These calculated values have been blurred a little, so none is exact

sapphire (aluminum(III) oxide), Ca–vacancy complex (CaAl–VAl) by approximate HSE06 (remark: Ca_Al–v_Al(+3) can rearrange into a lower defect; the host may rearrange around Ca_Al–v_Al(+3); Ca_Al–v_Al can rearrange into a lower defect; v_Al(+2) can rearrange into a lower defect; the host may rearrange around v_Al(+2); v_Al can rearrange into a lower defect) => binding energy (positive if they attract) (Ca_Al(+1) + v_Al(+2) → Ca_Al–v_Al(+3)) 0.61 eV
4H-carborundum [No. 186], As–vacancy complex (AsSi–VC) by approximate HSE06 => binding energy (positive if they attract) (Fermi level at mid-gap) 1.22 eV